* two-layer LiTaCl6 slab: ML-r2SCAN+rVV10 (remark: this method failed a lab check) work of separation 0.212 J/m²
* two-layer Ni3SePd7 slab: ML-r2SCAN+rVV10 (remark: this method failed a lab check) work of separation 0.437 J/m²
* two-layer Ta2Te3 slab: ML-r2SCAN+rVV10 (remark: this method failed a lab check) work of separation 0.352 J/m²
* two-layer Nb3Cl8 slab: ML-r2SCAN+rVV10 (remark: this method failed a lab check) work of separation 0.232 J/m²